Neural-network predictions for real and hypothetical materials (not first-principles results).

Crystal, Space group, Functional, Result
C8H7MgF3N4O4S, Cc, ML-r2SCAN+rVV10, m_h* 13.3 m_0
ZnAl2As2Se, Cmc21, ML-r2SCAN+rVV10, m_h* 0.65 m_0
MgAl2HfN4, R-3m, ML-r²SCAN, m_h* 1.17 m_0
Fr2TlPaTe4, P2/m, ML-r2SCAN+rVV10, m_h* 0.73 m_0
Pr3Si2O8Cl, C2/c, ML-r²SCAN, m_h* 4.6 m_0
BiGaS, Pnma, ML-r2SCAN+rVV10, m_h* 0.48 m_0
C3H19NK2O12P2, P-1, ML-r2SCAN+rVV10, m_h* 24.6 m_0
CeIBr3, Pmma, ML-r2SCAN+rVV10, m_h* 1.71 m_0
PbVOF5, Pbcm, ML-r²SCAN, m_h* 2.27 m_0
Ba2H3VS6, C2/c, ML-r²SCAN, m_h* 2.10 m_0
NiTc2O8, P-3m1, ML-r2SCAN+U+rVV10, m_h* 3.8 m_0
BeInSiN3, Pna21, "an ML model of a calculation of effective masses (r2SCAN on HSE06's structure, without spin-orbit coupling)", average hole effective mass 1.43 m_0
Cs5AgO2Te, P4/mmm, ML-r2SCAN+rVV10, m_h* 1.92 m_0
CdIn2SiAs4, I-42m, ML-r2SCAN+rVV10, m_h* 0.40 m_0
Ac2ZnTiO6, C2/m, ML-r2SCAN+U, m_h* 1.17 m_0
Ca2CoNpO6, Pbcm, ML-r2SCAN+U, m_h* 4.7 m_0
Hg2PbF4, I41/amd, ML-r²SCAN, m_h* 1.39 m_0
HgCa2I4, R-3m, ML-r2SCAN+rVV10, m_h* 2.07 m_0
RbK2MoO4, Fmm2, ML-r2SCAN+U, m_h* 10.7 m_0
TlVMo2O8, P-3m1, ML-r2SCAN+U, m_h* 7.6 m_0
C16H8Ag2F6N2O4, Ibca, ML-r2SCAN+rVV10, m_h* 5.5 m_0
GaB4As5, C2, ML-r2SCAN+rVV10, m_h* 0.32 m_0
InTaCl6, R-3m, ML-r²SCAN, m_h* 1.39 m_0
C7H12O6, P21, ML-r2SCAN+rVV10, m_h* 8.5 m_0